Estimates from a network trained on simulations for known or invented materials (not first-principles results):

Formula & Symmetry & Case & Theory & Remark & Result \\
\hline
YGaxSc1−xO3 (x = 0.25)/YxBi1−xScO3 (x = 0.5) heterojunction grown on SrSnO3(001) & - & - & an ML model of a dielectric-dependent hybrid+SOC & this method failed a lab check & CBM of Y0.5Bi0.5ScO3 relative to YGa0.25Sc0.75O3 -1.42 eV \\
ordered HgTe0.25Se0.75 & Pmn2_1 & neutral mercury vacancy (V_Hg), Hg-rich conditions & ML-r2SCAN+rVV10 & - & ΔEf 1.35 eV \\